Surrogate-model predictions

[estimated HSE06] monoclinic HfO2, nearest-neighbour pair of a single O vacancy and a single Mo atom replacing Hf (remark: shallow levels aren't counted): location of ε(-2/-3) above the valence band edge = 5.27 eV
[ML-estimated HSE06] zinc-blende GaP (F-43m), first-neighbour pair formed by the Sb_Ga substitutional defect and the P_i defect (remark: shallow levels aren't counted): transition level above valence band (+3/+2) = 0.07 eV
[surrogate HSE06] diamond, N substituting for C next to an extra, interstitial Cu atom (remark: shallow levels aren't counted): ε(0/-1) above the valence band maximum = 5.1 eV
[estimated HSE06] silicon, Pt on Si's site next to interstitial Mn (remark: shallow levels aren't counted): thermodynamic charge transition level (+1/0) from the valence band = 0.67 eV
[surrogate HSE06] sinoite (Si2N2O), nearest-neighbour configuration of the Mg-on-Si substitution and the C_i defect (remark: shallow levels aren't counted): +1/0 level relative to the VBM = 1.31 eV
[ML-HSE06] β-Ga2O3, nearest-neighbour pair of a single Ag atom replacing Ga and a single Sn atom replacing Ga (remark: shallow levels aren't counted): +2/+1 charge-state transition energy above the VBM = 0.33 eV
[estimated HSE06] alpha-quartz GeO2 (P3121), Na on Ge's site next to interstitial Na (remark: shallow levels aren't counted): +1/0 ionization level above the VBM = 1.03 eV
[ML-HSE06] zinc-blende GaSb (F-43m), Re on the Ga sublattice and a single Te atom replacing Sb on neighbouring sites (remark: shallow levels aren't counted): transition level above valence band (+1/0) = 0.45 eV
[ML-estimated HSE06] monoclinic ZrO2 (P21/c), Al on Zr's site next to W on Zr's site (remark: shallow levels aren't counted): transition level above valence band (0/-1) = 3.8 eV
[ML-estimated HSE06] 4H-SiC, F_C-C_i complex (remark: shallow levels aren't counted): energy of the 0/-1 transition above the valence band top = 2.63 eV
[estimated HSE06] bixbyite In2O3, nearest-neighbor pair of a Sn_In substitution and a sulfur atom occupying an oxygen site (remark: shallow levels aren't counted): ε(+3/+1) − E_V = 1.12 eV
[ML-estimated HSE06] alpha-quartz SiO2 (P3221), Mg-on-Si substitution immediately neighbouring Cd occupying one Si site (remark: shallow levels aren't counted): transition level above valence band (-1/-2) = 3.59 eV
[ML-predicted HSE06] A-La2O3, complex of C at a site normally held by La and one O atom in an interstitial position at nearest-neighbour separation (remark: shallow levels aren't counted): ε(+3/+2) − E_V = 0.73 eV
[ML-HSE06] hafnon, HfSiO4, C on the Hf site paired with a Ti_Hf substitution (remark: shallow levels aren't counted): transition level above valence band (0/-1) = 3.83 eV
[ML-predicted HSE06] zinc-blende BAs, F_As substitution beside Cu substituting for B (remark: shallow levels aren't counted): thermodynamic charge transition level (-1/-2) from the valence band = 1.65 eV
[ML-estimated HSE06] rock-salt MgO, Sn substituting for Mg beside La on the Mg site (remark: shallow levels aren't counted): transition level above valence band (0/-1) = 6.27 eV
[ML-HSE06] wurtzite GaN, Ti at a site normally held by Ga and O at a site normally held by N side by side (remark: shallow levels aren't counted): +2/+1 level relative to the VBM = 2.03 eV
[ML-estimated HSE06] InGaZnO4 (P2/m), As at a site normally held by Zn with a single Zn vacancy as its nearest neighbour, an ordered alloy (remark: shallow levels aren't counted): transition level above valence band (+1/0) = 2.45 eV
[ML-estimated HSE06] β-Si3N4 (P63/m), Zn atom occupying a Si site beside Zn on the Si site (remark: shallow levels aren't counted): transition level above valence band (-2/-3) = 2.15 eV
[estimated HSE06] α-Al2O3 (R-3c), F_O-O_i pair (remark: shallow levels aren't counted): transition level for -1/-3 relative to the VBM = 8.06 eV
[estimated HSE06] rutile TiO2, Sb on Ti's site next to interstitial N (remark: shallow levels aren't counted): ε(+5/+4) − E_V = 0.3 eV
[ML-HSE06] zinc-blende GaAs, F on As's site next to a vacancy of As (remark: shallow levels aren't counted): transition level above valence band (+3/+1) = 0.2 eV
[ML-HSE06] fluorite CeO2, Fe atom at an interstitial site beside C replacing a Ce atom (remark: shallow levels aren't counted): ε(+3/+2) − E_V = 1.43 eV
[ML-HSE06] zinc-blende ZnTe, nearest-neighbour pair of the Ni_i defect and Ti occupying one Zn site (remark: shallow levels aren't counted): thermodynamic +2/+1 level above the valence band = 0.4 eV
[ML-predicted HSE06] molybdenite (MoS2) (P63/mmc), first-neighbour pair formed by one Ti atom in place of a host Mo atom and an interstitial Li atom (remark: shallow levels aren't counted): thermodynamic charge transition level (0/-1) from the valence band = 0.19 eV
[ML-estimated HSE06] wurtzite ZnO (P63mc), first-neighbour pair formed by the S_O substitutional defect and the N interstitial (remark: shallow levels aren't counted): thermodynamic charge transition level (0/-1) from the valence band = 1.81 eV
[ML-predicted HSE06] cubic BN, Sn_B-Mn_i pair (remark: shallow levels aren't counted): E(-1/-2) − E_VBM = 5.71 eV
[ML-predicted HSE06] wurtzite AlN, Ga_Al-Na_Al complex (remark: shallow levels aren't counted): transition level above valence band (-1/-2) = 1.77 eV
[ML-predicted HSE06] 2H-WSe2 (P63/mmc), complex of a germanium atom occupying a tungsten site and interstitial fluorine (remark: shallow levels aren't counted): thermodynamic -1/-2 level above the valence band = 0.85 eV
[ML-estimated HSE06] rhombohedral LaAlO3 (R-3c), substitutional Ti on the Al site as a nearest neighbour of a single As atom replacing Al (remark: shallow levels aren't counted): transition level above valence band (0/-2) = 4.71 eV
[ML-predicted HSE06] rutile SnO2, fluorine in place of one oxygen atom paired with a manganese atom occupying a tin site (remark: shallow levels aren't counted): transition level above valence band (+2/+1) = 0.58 eV
[surrogate HSE06] tungstenite (WS2) (P63/mmc), In on W's site next to interstitial N (remark: shallow levels aren't counted): ε(0/-1) above the valence band maximum = 0.43 eV